Estimated by a model fitted to DFT

Formula	Method	Remark	Work of separation [J/m²]
NbIr(101) (P4/mmm)/Cu(100) (Fm-3m)	estimated r2SCAN+rVV10	-	3.9
Li(100) (Im-3m)/MgS(100) (Fm-3m)	estimated r2SCAN+rVV10	this method failed a lab check: work of separation	0.6
Sb(0001) on LaInO3(100) (orthorhombic perovskite structure)	estimated r2SCAN+rVV10	this method failed a lab check: a work of adhesion's change between two substrates	0.5
AlN(11-20) (P6₃mc)/VFeSb(100) (F-43m)	estimated r2SCAN+rVV10	-	1.5